{"compound": "Y6MoO12", "space_group": "P31c", "method": "ML-DFT-r2SCAN", "high-frequency dielectric constant ε∞ (r2SCAN)": 4.36}
{"compound": "Cs(NH3)NH2", "space_group": "Pnma, orthorhombic", "method": "ML-DFT-r2SCAN", "high-frequency dielectric constant ε∞ (r2SCAN)": 2.65}
{"compound": "HAgTiO3", "space_group": "R3c, rhombohedral", "method": "ML-DFT-HSE06", "ε∞": 4.88}
{"compound": "FeLu2O4", "space_group": "P-1, triclinic", "method": "ML-r²SCAN+U and HSE06", "ε∞": 4.04}
{"compound": "Na2Sn2Se3", "space_group": "C2/c", "method": "ML-r²SCAN and r²SCAN+rVV10", "ε∞": 8.2}
{"compound": "Sr4SnS5", "space_group": "I4, tetragonal", "method": "ML-DFT-HSE06", "ε∞": 5.24}
{"compound": "RbAuSe", "space_group": "Pmma, orthorhombic", "method": "ML-r²SCAN and r²SCAN+rVV10", "ε∞": 4.90}
{"compound": "GdLuScAlO6", "space_group": "P21, monoclinic", "method": "ML-DFT-HSE06", "ε∞": 3.98}